Estimates from a network trained on simulations for possibly hypothetical materials (not calculations):

ML-r2SCAN meta-GGA run on HoGa (Pm-3m), Ga and Ho on each other's sites, charge: 0 finished: ΔE for site exchange of a nearby atom pair = 2.6 eV
ML-r2SCAN meta-GGA run on Ca₃InC (Pm-3m, No. 221), In_Ca + Ca_In antisite pair, charge: 0 finished: ΔE for site exchange of a nearby atom pair = 2.5 eV
ML-r2SCAN meta-GGA run on Mg₂SeS (R-3m, No. 166), S_Se + Se_S antisite pair, charge: 0 finished: ΔE for site exchange of a nearby atom pair = 0.0 eV
ML-r2SCAN meta-GGA run on PbZn11W12O48 (C2), W and Pb on each other's sites, charge: 0 finished: ΔE for site exchange of a nearby atom pair = 3.6 eV
ML-r2SCAN meta-GGA run on Fe5SiO8 (R3m), Fe and Si on each other's sites, charge: 0 finished: ΔE for site exchange of a nearby atom pair = 1.0 eV
ML-r²SCAN+U run on ZnMo₂O₄ (Fd-3m, No. 227), Mo_Zn + Zn_Mo antisite pair, charge: 0 finished: ΔE for site exchange of a nearby atom pair = 2.2 eV
ML-r²SCAN+rVV10 run on Y₄BiSeS₂ (P2/m, No. 10), Se_S + S_Se antisite pair, charge: 0 finished: ΔE for site exchange of a nearby atom pair = 0.0 eV
ML-r2SCAN meta-GGA run on RbCo2TeO6 (C2/c), Rb and Co on each other's sites, charge: 0 finished: ΔE for site exchange of a nearby atom pair = 3.2 eV